orthorhombic Sr2Ta2O7(010) with a tetragonal Pd4S(001) overlayer was studied in ML-r2SCAN+rVV10 (remark: this method failed a lab check), where its work of separation equals 1.1 J/m².

Ca8MgCu2 (No. 12) was studied in ML-r2SCAN, where its predicted band gap equals 0.0 eV.

Within ML-r2SCAN, Sr4Ag (No. 221) is found to have a formation energy of -0.1 eV per atom.

Within ML-r2SCAN, Dy5Sb3Pd5Au2 (No. 62) is found to have a bulk modulus of 105 GPa.

DyAl3Cl12 (P3112) was studied in ML-r2SCAN+rVV10, where its hole mass equals 23 m_e.

Within ML-HSE06, GdY2Ni2RuSb3 (No. 156) is found to have a predicted band gap of 0.1 eV.

Within ML-r2SCAN+rVV10, KPb5ScO12 (No. 5) is found to have a mean electron effective mass of 0.3 electron masses.

Within ML-HSE06, Ba3Cr2O9 (No. 167) is found to have an electronic permittivity of 3.9.

a LaAlO3/AgNbO3 heterostructure on SrTiO3(001) was studied in an ML model of a dielectric-dependent hybrid + SOC (remark: this method failed a lab check), where its electron barrier from the first layer into the second equals -2.5 eV.

Within ML-r2SCAN, a (10-10)-oriented surface of Sc6Zn7AsS7Se7 (No. 146) is found to have a surface energy of 0.6 J/m².

Within ML-r2SCAN+rVV10, the (112) surface of BeCdGe2As4 (I-42m) is found to have a surface energy of 0.8 J/m².

La0.63Si0.31Ti0.06O1.685 glass was studied in ML-r2SCAN (remark: a learned potential made the glass), where its predicted gap with tail states equals 4.0 eV.